Surrogate-model predictions for known or invented materials

- Cr₃Rh₄Ge (space group #139): ML-r2SCAN plasma frequency 3.11 eV
- Mg₂PdAg (space group #225): ML-r2SCAN, from the Fermi surface mean plasma frequency 8.21 eV
- Sc₆Ta₂Ga₃As₈P₄Rh (space group #123): ML-r2SCAN plasma frequency 3.98 eV
- Cu3In2Si (space group Cmc21): ML-r2SCAN plasma frequency 5.40 eV